Rough figures, taken from calculations and perturbed at random.

Result for a Σ11(113) grain boundary in Cu with C in hole 1 and C for its roomy atom, in a 2-fold cell, approximate r2SCAN (Ansatz, relaxing) level, E_seg per defect: -0.92 eV.
For Zn in place of Si at the interface of GaP on Si(001) (1.69×10¹⁴ per cm²), approximate DFT (r2SCAN) gives the relative energy when substituting for Si in the first Si atomic layer (main interface site = 0) as 0.06 eV.
The short answer is that the approximate r2SCAN+rVV10 with HSE06 band edges E_v(film) - E_v(substrate) for a zirconia(001) [P4₂/nmc]/Rb₂Se₃(010) [Cmc2₁] heterostructure is -2.97 eV.
Checked the approximate HSE06 + spin-orbit coupling E_c(second layer) - E_c(first layer) for the SiGe (18.75% Ge)/SiSn (3.125% Sn) interface, coherently strained to (001)-oriented Si₀.₉₆₈₇₅Sn₀.₀₃₁₂₅ and got about -0.07 eV.
This section concerns B in place of Al, Ga or In at the interface of In0.5Al0.5P on In0.5Ga0.5P(001) (0.78×10¹⁴ per cm²), whose bulk-to-interface segregation energy ΔE_seg (In₀.₅Al₀.₅P bulk reference) in approximate DFT (r2SCAN) is about -0.10 eV.
What does approximate dielectric-dependent hybrid + spin-orbit coupling give for the E_c(second layer) - E_c(first layer) of β-Al0.5In0.25Ga1.25O3/β-AlGaO3 on β-Ga2O3(−201)? 0.4 eV.
The approximate DFT (r2SCAN) unrelaxed work of adhesion for a crystalline Mo₃Os gate on a-HfO₂ (remark: a learned potential made the glass) is 2.91 J/m2.
Note that the approximate r2SCAN with HSE06 band edges p-type Schottky barrier height for the HfNi₂Si₂/6H-SiC(0001) contact (remark: this method failed its lab check) is about 1.5 eV.
Evaluating the bulk-to-interface segregation energy ΔE_seg (InP bulk reference) for interfacial Sb occupying As or P lattice sites in the In₀.₅Ga₀.₅As/InP(001) heterostructure (incorporated dose: 1.43x10^14 at/cm2) with approximate hybrid DFT (HSE06) gives -0.1 eV.
Approximate hybrid DFT (HSE06) puts the (5+/3+) level relative to the valence band maximum for a titanium substitutional on indium paired with a nitrogen substitutional on oxygen in bixbyite indium(III) oxide (remark: N_O–Ti_In(+5) may not be converged) at 0.20 eV.
With exchange and correlation described by approximate HSE06 + spin-orbit coupling, the E_c(second layer) - E_c(first layer) for the aluminum antimonide/In₀.₂₅Ga₀.₇₅As₀.₅Sb₀.₅ interface, coherently strained to (110)-oriented GaSb is -1.14 eV.
The E_v(bottom layer) - E_v(top layer) obtained with approximate r2SCAN+rVV10 with HSE06 band edges for a germanium selenide/indium monoselenide van der Waals heterostructure (remark: this method failed a lab check: barrier for holes) is about -1.0 eV.
Applied to a phosphorus substitutional on silicon paired with a nitrogen substitutional on carbon in zincblende silicon carbide, approximate hybrid DFT (HSE06) gives the binding energy (N(C)⁺ + P(Si)⁺ -> (N(C)-P(Si))²⁺, energy cost of separating the pair) as -1.2 eV.
